Output of a DFT surrogate for known or invented materials (not first-principles results):

Sb3Bi2 (space group C2/m)
functional: ML-r²SCAN+D4
ΔH_f: 0.06 eV atom⁻¹

HfN on Si(001)
functional: ML-r²SCAN with HSE06 band edges
remark: this method failed a lab check
n-SBH: 0.49 eV

Y2C/Si(110) metal-semiconductor junction
functional: ML-r2SCAN
interfacial energy σ: -0.30 J/m2

MnO(CH4N2)(CH4PO3N2)(CH5PO3N2)2(OH)2 (space group #1)
functional: ML-r²SCAN+rVV10
predicted bandgap energy: 1.54 eV